Task: estimate the ML-r²SCAN+U result for CsMgFeF6 in P1.
Answer: electron density of states mass 33 m_e

Task: estimate the ML-r2SCAN result for Fe3RuB16 in P2/m.
Answer: interband ε2 (3 eV) 13.7

Q: What does ML-r²SCAN+rVV10 give for NbGaP in Cmc21?
A: The states at Fermi level is 0.354 per eV per atom.

Task: estimate the ML-r²SCAN shifted to the HSE06 gap result for Dy3S2Br5 in Pnma.
Answer: onset of direct absorption at 1 per μm 4.24 eV

Task: estimate the ML-r2SCAN result for NiAuZn2 in P4/mmm.
Answer: permittivity at 633 nm (ε1) -6.5

Task: estimate the ML-r²SCAN+rVV10 result for Nb(110) in contact with spinel-type ZnGa2O4(001) (remark: this method failed a lab check).
Answer: work of adhesion (at most twice the metal's surface energy) 2.08 J/m²

Task: estimate the ML-r²SCAN+U result for Sc2Fe13O22 in Imm2.
Answer: largest atomic moment 4.0 μB

Task: estimate the ML-r2SCAN result for ZrVB in P4/nmm.
Answer: elastic constant (C66) 148.7 GPa

Q: What does ML-r2SCAN give for YZnIn6 in P4/mmm?
A: The daylight through a 10 nm film is 14.4 %.

Q: What does ML-r2SCAN give for ZrCr4Ge2 in P4_2/mnm?
A: The mean interband ε2 from 800 to 2500 nm is 34.4.

Q: What does ML-r²SCAN+rVV10 shifted to the HSE06 gap give for C14H26CuO20Se2 in P-1?
A: The onset of direct absorption at 10 per μm is 5.11 eV.

Task: estimate the ML-r²SCAN shifted to the HSE06 gap result for lutetium metaphosphate in Cc.
Answer: onset of direct absorption at 1 per μm 8.30 eV